Machine-learning estimates, not calculations

monoclinic LuTaO$_4$(010)/orthorhombic BaI$_2$(101) stack by surrogate r2SCAN+rVV10 -> work per unit area to separate the interface into two free surfaces 0.35 J/m2
CuPd(110) on O-ended PtCoO2(0001) (delafossite structure) by surrogate r2SCAN+rVV10 (remark: this method has passed no lab check, and failed one on pairs that react) -> reversible work per unit area to separate the interface into two free surfaces 2.84 J/m2
ZnSnO3(11-20) covered by LaCrO3(001) by surrogate r2SCAN+rVV10 -> work per unit area to separate the interface into two free surfaces 3 J/m2
hexagonal WN(10$\bar{1}$2)/rhombohedral Zr$_3$O(0001) stack by surrogate r2SCAN+rVV10 -> work per unit area to separate the interface into two free surfaces 4.52 J/m2
I4/mmm TiAl3(112) on P4/nmm LaCuOS(101) by surrogate r2SCAN+rVV10 (remark: this method failed a lab check: work of separation) -> work per unit area to separate the interface into two free surfaces 1.41 J/m2
cubic Ir(100)/orthorhombic Sb$_2$S$_3$(101) stack by surrogate r2SCAN+rVV10 (remark: this method failed a lab check: work of separation) -> work per unit area to separate the interface into two free surfaces 3.12 J/m2
TiAl(101) on MoB(110) (α-MoB structure) by surrogate r2SCAN+rVV10 (remark: this method has passed no lab check, and failed one on pairs that react) -> reversible work per unit area to separate the interface into two free surfaces 3.72 J/m2
tetragonal MoO$_2$(101)/orthorhombic Co$_2$Si(001) stack by surrogate r2SCAN+rVV10 -> work per unit area to separate the interface into two free surfaces 2.44 J/m2
Im-3m Ta(110) on Pnma CaSnO3(010) by surrogate r2SCAN+rVV10 (remark: this method failed a lab check: work of separation) -> work per unit area to separate the interface into two free surfaces 3.99 J/m2
bcc W(110)/hexagonal Ho(0001) stack by surrogate r2SCAN+rVV10 -> work per unit area to separate the interface into two free surfaces 3.64 J/m2
Fm-3m TbAs(100) on I-42m Cu2ZnGeS4(001) by surrogate r2SCAN+rVV10 (remark: this method failed a lab check: work of separation) -> work per unit area to separate the interface into two free surfaces 0.88 J/m2
tetragonal PbTiO$_3$(100)/tetragonal LaCuOSe(101) stack by surrogate r2SCAN+rVV10 -> work per unit area to separate the interface into two free surfaces 1.5 J/m2
rhombohedral RbYS$_2$(0001)/trigonal CaMg$_2$Bi$_2$(0001) stack by surrogate r2SCAN+rVV10 -> work per unit area to separate the interface into two free surfaces 0.2 J/m2
tetragonal CoPt(001)/tetragonal Ta$_2$B(101) stack by surrogate r2SCAN+rVV10 -> work per unit area to separate the interface into two free surfaces 4.67 J/m2
Pu2C3-type Y$_2$C$_3$(110)/orthorhombic YGe(010) stack by surrogate r2SCAN+rVV10 -> work per unit area to separate the interface into two free surfaces 2.05 J/m2
monoclinic NbSe$_3$(001)/fcc Pt(100) stack by surrogate r2SCAN+rVV10 -> work per unit area to separate the interface into two free surfaces 2.08 J/m2